Estimated by a model fitted to DFT

| crystal | space group | case | functional | migration barrier [eV] |
|---|---|---|---|---|
| SiC | P63mc | Nb migration by the interstitial mechanism, 4H, charge +3 | estimated hybrid DFT (HSE06) | 2.61 |